1. monoclinic ordered Mg$_{0.5}$Cd$_{0.5}$AgS$_{2}$O$_{8}$ in C2/m, no. 12: ML-r2SCAN effective mass (holes) 4.9 mₑ